Surrogate-model predictions

{"formula": "CoSi2", "sg": "Fm-3m", "case": "ruthenium migration by the vacancy mechanism, fluorite-type, on Si's site, paired with a vacancy of Si", "xc": "ML-estimated r2SCAN", "long-range migration barrier [eV]": 1.98}
{"formula": "α-Al2O3", "case": "K on Al's site next to Ti on Al's site", "xc": "ML-estimated HSE06", "remark": "shallow levels aren't counted", "CBM-referenced depth of ε(-2/-3) [eV]": 0.91}
{"formula": "wurtzite AlN", "sg": "P63mc", "case": "Ni_i-O_i pair", "xc": "estimated HSE06", "remark": "shallow levels aren't counted", "E(-1/-2) − E_VBM [eV]": 3.84}
{"formula": "Nb", "sg": "Im-3m", "case": "vanadium migration by the vacancy mechanism, bcc, on Nb's site, paired with a vacancy of Nb", "xc": "surrogate r2SCAN", "migration barrier [eV]": 1.09}
{"formula": "SiC", "case": "Zr_Si–V_Si pair in charge state 0, 4H", "xc": "ML-estimated r2SCAN", "diffusion barrier [eV]": 5.05}
{"formula": "rutile TiO2", "case": "nearest-neighbor pair of a H interstitial and substitutional K on the Ti sublattice", "xc": "surrogate HSE06", "remark": "shallow levels aren't counted", "transition level above valence band (+1/0) [eV]": 0.59}
{"formula": "wurtzite GaN", "case": "extra Be atom between lattice sites directly beside an extra F atom between lattice sites", "xc": "ML-HSE06", "binding energy (positive if they attract) (between neutral defects) [eV]": 4.14}
{"formula": "wurtzite ZnO", "case": "Mo on Zn's site next to interstitial Li", "xc": "ML-estimated HSE06", "binding energy (positive if they attract) (Mo_Zn(+2) + Li_i(+1) → Mo_Zn–Li_i(+3)) [eV]": -1.03}
{"formula": "zinc-blende AlAs", "case": "W_Al-V_Al complex", "xc": "surrogate HSE06", "binding energy (positive if they attract) (W_Al(+1) + v_Al(-2) → W_Al–v_Al(-1)) [eV]": 1.5}
{"formula": "zircon-type HfSiO4", "case": "Ag on Si's site next to F on O's site", "xc": "estimated HSE06", "energy gain upon Ag_Si(-3) + F_O(+1) → Ag_Si–F_O(-2) [eV]": 2.46}
{"formula": "molybdenite (MoS2)", "sg": "P63/mmc", "case": "Cl interstitial with the W_Mo substitutional defect as its nearest neighbour", "xc": "ML-predicted HSE06", "remark": "shallow levels aren't counted", "transition level above valence band (0/-1) [eV]": 1.22}
{"formula": "InGaZnO4", "case": "interstitial Te atoms, q = +2, ordered crystalline", "xc": "ML-estimated HSE06", "hopping barrier for long-range diffusion [eV]": 1.15}
{"formula": "diamond cubic Si", "case": "phosphorus at a substitutional site neighboring vanadium in an interstitial position", "xc": "ML-HSE06", "binding energy (positive if they attract) (P_Si(+1) + vanadium_i(0) + e⁻ → P_Si–vanadium_i(0)) [eV]": 0.51}
{"formula": "C", "sg": "Fd-3m", "case": "Sc_i, q = +3, diamond-cubic", "xc": "ML-estimated r2SCAN", "long-range migration barrier [eV]": 2.46}
{"formula": "bulk 2H-WS2", "case": "nearest-neighbour configuration of the La-on-W substitution and P occupying one S site", "xc": "surrogate HSE06", "energy gain upon La_W(-1) + P_S(-1) → La_W–P_S(-2) [eV]": -0.56}
{"formula": "α-quartz SiO2", "case": "nearest-neighbour configuration of interstitial Fe and one Na atom in an interstitial position", "xc": "ML-HSE06", "remark": "shallow levels aren't counted", "transition level below conduction band (+1/-1) [eV]": 1.34}